Calculated results with some random noise added

Compound	Space group	Case	Theory	Remark	Result
sapphire (Al2O3)	-	C(Al)–Cl(O) complex	approximate DFT-HSE06	C_Al–Cl_O(-3) has rearranged away from the named sites; C_Al–Cl_O(-4) can rearrange into a lower defect; C_Al–Cl_O(-4) has rearranged away from the named sites; C_Al–Cl_O(-4) may not be converged; C_Al–Cl_O can rearrange into a lower defect	(-3/-4) CTL above the VBM 6.64 eV
wurtzite BeO	P6_3mc	B(Be)–v(O) complex	approximate DFT-HSE06	B_Be–v_O can rearrange into a lower defect	(+3/+1) CTL above the VBM 3.24 eV